Machine-learning estimates, not calculations

Calculations on Nb5Si3(101) with a MoN(11-20) overlayer with ML-predicted r²SCAN+rVV10 yield an interface separation energy of 4.41 J/m².
With ML-predicted r²SCAN+rVV10, we obtain for FePt(001) with an YGa2(10-11) overlayer an interface separation energy of 3.58 J/m².